README: all listed values are machine-learned estimates of what the stated method would give and should not be cited as calculations or measurements. Some random noise has been added.

Evaluating the binding energy (positive if they attract) (between neutral defects) for a substitutional tin impurity at the germanium site complexed with a substitutional rhenium impurity at the germanium site in zincblende SiGe (F-43m, no. 216, an ordered alloy) with surrogate HSE gives 0.27 eV.
The value we adopt for the surrogate HSE binding energy (positive if they attract) (between neutral defects) of a calcium–platinum defect pair (CaSi–PtSi) in silicon-I is 1.43 eV.
Within the surrogate HSE approximation, the pairing energy (neutral defects, positive if bound) for Fe_{Ge}–Cᵢ in Ge takes the value 2.35 eV.
The surrogate HSE number for the pair binding energy for neutral pair from neutral constituents (energy released on pairing) of the complex formed by an interstitial F atom and an interstitial Ni atom (F_i–Ni_i) in diamond-cubic Ge (Fd-3m) is about 0.9 eV.
